# Predictions of a model fitted to DFT for real and hypothetical materials

Cu3Sb4 (I4/mmm), (107) surface; ML-RPBE; adsorption energy of H by RPBE 0.3 eV
PbIn2Te4 (#125); ML-r²SCAN; energy of formation -0.4 eV/atom